Note: every value here is a machine-learned estimate of the named method's result; none was calculated or measured. Some random noise has been added.

System: the manganese interstitial at an interface site in the Ir$_{2}$Si/Si(110) stack (remark: an idealized interface); functional: ML-predicted r2SCAN; dopant segregation energy (best interface site relative to the semiconductor interior, negative if the interface is preferred): -2.1 eV.
This section concerns the copper interstitial at the Si(100) face beneath a layer of Re (remark: an idealized interface), whose interface segregation energy in ML-predicted r2SCAN is -2.4 eV.
At the ML-predicted HSE06 level, the binding energy Eb for neutral pair from neutral constituents (energy released on pairing) for the complex formed by strontium substituting for silicon and interstitial zinc in zinc-blende SiGe (an ordered alloy) is 2.7 eV.
For interstitial sodium at the interface of Ti (hcp) on Si(100) (remark: an idealized interface), ML-predicted r2SCAN gives the interface segregation energy (referenced to the dopant inside the semiconductor, negative if the best interface site attracts it) as -2.3 eV.
[ML-predicted HSE06] The binding energy (positive if they attract) (between neutral defects) for the ruthenium-vacancy pair (Ru_i–V_S) in zinc-blende ZnS is about 2.6 eV.
Turning to an interface between MoNi$_{4}$ (relaxed from COD 1523776) and Ge(100) containing an extra chlorine atom between lattice sites (remark: an idealized interface), the ML-predicted r2SCAN segregation energy (minimum dopant energy over interface sites minus its energy within the semiconductor) amounts to -2.8 eV.
